formula & space group & system & theory & remark & result \\
\hline
Si–GaP0.3125Sb0.6875 heterointerface, (001) orientation, at the in-plane lattice constant of Si0.375Ge0.625 & - & - & ML-HSE06 with spin–orbit coupling & this method failed a lab check & VBO (Si − GaP0.3125Sb0.6875) -0.92 eV \\
BaLa2Sn6 & P6/mmm & - & ML-DFT (r2SCAN) & - & ħω_p 4.06 eV \\
Be6SiSe4O4 & P-42m & temperature: 300 & ML-r2SCAN+rVV10 & - & average LTC at room temperature excluding isotope scattering, from r2SCAN Boltzmann transport calculations 50 W/m·K \\
Ra3InN & C2/m & neutral N vacancy, N-rich & ML-DFT (r2SCAN) & - & defect formation enthalpy ΔHf 1.26 eV \\